A fitted model's guesses (not calculations)

formula	space group	system	method	remark	result
Na(110) on Y2Si2O7(110) (thortveitite structure)	-	-	ML-r2SCAN+rVV10	this method failed a lab check	work of separation 0.53 J/m²
P63mc AlN(11-20) covered by R-3c Cr2O3(01-12)	-	-	ML-r2SCAN+rVV10	this method failed a lab check	work of separation 3.76 J/m²
ZrGe2O6	P-31m, no. 162	(10-10) facet	ML-r²SCAN	-	ionization potential 7.62 eV
InAlAs2(001) covered by NbZn3	-	-	ML-r²SCAN	-	interface energy 0.86 J/m²
C5H13ClN2O	P21, no. 4	-	ML-r2SCAN+rVV10	-	mean electron effective mass 3.1 electron masses
FeMoN2	Pbcm, no. 57	(111) facet	ML-r²SCAN	-	surface energy 2.25 J/m²
Mg7Si2Sb2	Fd-3m, no. 227	-	ML-HSE06	-	estimated band gap 0.72 eV
amorphous Sc0.43P0.29Si0.16B0.12O1.87	-	-	ML-r2SCAN+rVV10	a learned potential made the glass	Young's modulus 75 GPa
CsBS2	I-42d, no. 122	(110) facet	ML-r2SCAN+rVV10	-	ionization potential 4.56 eV
interface of In0.4375Al0.5625As0.875Sb0.125 with CdS, coherently strained to (110)-oriented GaAs	-	-	ML-HSE06 with spin–orbit coupling	this method failed a lab check	electron barrier from the first layer into the second -0.58 eV
amorphous As47Zn46Si7 oxide	-	-	ML-r2SCAN+rVV10	a learned potential made the glass	formation energy -1.74 eV/atom
Be2SnSiAs4	I-4, no. 82	B dopant on a Si site (B_{Si})	an ML model of the study of a defect (r2SCAN, against HSE06's band edges)	further charges may be stable	defect's formation energy in mid-gap, under the growth that favours it 0.62 eV
interface of GaP0.0625As0.9375 with In0.125Al0.875As0.25P0.75, coherently strained to (001)-oriented GaAs	-	-	ML-HSE06 with spin–orbit coupling	this method failed a lab check	hole barrier from the first layer into the second 0.75 eV
AgNiRhF6	P42nm, no. 102	-	ML-r2SCAN+U	without LO-TO splitting	highest zone-center phonon frequency 550 cm⁻¹
amorphous Nb0.64Hf0.36O2.32	-	-	ML-r²SCAN	a learned potential made the glass	static dielectric constant 20.5
Sr2Li2SiAs2S8	Cm, no. 8	-	ML-HSEsol	-	estimated band gap 2.94 eV
barium hexatitanate (BaTi6O13)	P-1, no. 2	-	ML-r²SCAN	-	mean lattice thermal conductivity with one isotope of each element at 300 K by the Boltzmann equation in r2SCAN 2.52 W/(m K)
LiIr2Ni2	I4/mmm, no. 139	-	ML-r²SCAN	-	resistivity at 300 K 14.4 μΩ cm
ML GaSe supported on Sb(0001)	-	-	ML-r2SCAN+rVV10 with HSE06 band edges	this method failed a lab check	electron barrier 0.80 eV
Mg(H2PO4)2·4H2O	P-1, no. 2	-	ML-r2SCAN+rVV10	-	hole mass 18.0 m_e
interface of Al0.875Ga0.125As0.375Sb0.625 with InP0.3125As0.6875, coherently strained to (110)-oriented InP	-	-	ML-HSE06 with spin–orbit coupling	this method failed a lab check	electron barrier from the first layer into the second -0.81 eV
Y2O2(O2)	C2/m, no. 12	(11-1) facet	ML-r²SCAN	-	ionization potential 5.49 eV
YMoTe2	Pnma, no. 62	(011) facet	an ML model of the study of adsorption in HSE06 (starting from r2SCAN's structures)	-	adsorption energy of N by HSE06 -0.15 eV
CaPd2Cu2Ge2	R-3m, no. 166	-	ML-r²SCAN	-	formation energy -0.43 eV per atom
RhScZn2Si2	P-6m2	-	ML-r²SCAN	-	plasma frequency 4.90 eV
FeSb2Se4	Pnma, no. 62	(102) facet, from the bulk band edges	ML-r²SCAN	-	ionization potential 4.87 eV
AuAlS2	Pnma, no. 62	-	ML-r²SCAN	-	electronic permittivity by r2SCAN 6.59
amorphous Y0.52Hf0.37Ti0.11O1.74	-	-	ML-r2SCAN+rVV10	a learned potential made the glass	formation energy -3.77 eV/atom
P63/mmc Cd(0001) covered by Fd-3m LiZn(100)	-	-	ML-r2SCAN+rVV10	this method failed a lab check	work of separation 1.35 J/m²
Cd5TeS4	I-4m2, no. 119	vanadium dopant on a Cd site	ML-HSE06	further charges may be stable	transition level above valence band (+1/0) 0.94 eV
amorphous Al0.37In0.31Ba0.23Mg0.09O1.34	-	-	ML-r²SCAN	a learned potential made the glass	static dielectric constant 12.1
interface of LaScO3 with KTaO3, coherently strained to (001)-oriented NaTaO3	-	-	an ML model of a dielectric-dependent hybrid with spin–orbit coupling	this method failed a lab check	hole barrier from the first layer into the second 0.35 eV